Estimates from a network trained on simulations for materials that may not exist

We ran ML-r2SCAN+SOC on Cs3KAu2H6 (space group No. 164) and found that its bandgap (r2SCAN, SOC included) is 2.24 eV.

We ran ML-r2SCAN+SOC on Sr2As2S5 (space group No. 61) and found that its bandgap (r2SCAN, SOC included) is 1.87 eV.